Si15C30O9H46 glass (at.%, mass density 2.290 g cm⁻³) by ML-r2SCAN (remark: a learned potential made the glass) → static dielectric constant 5.5
amorphous Si20Te36Se36S8 by ML-r2SCAN+rVV10 (remark: a learned potential made the glass) → Young's modulus 14 GPa
P63mc ZnO(11-20) on Cc BiScO3(010) by ML-r2SCAN+rVV10 with HSE06 band edges → valence offset (film less substrate) -0.1 eV
In0.5625Al0.4375As/In0.125Ga0.875P on GaAs(001) by ML-HSE06 + spin-orbit coupling (remark: this method failed a lab check) → hole barrier from the first layer into the second 0.3 eV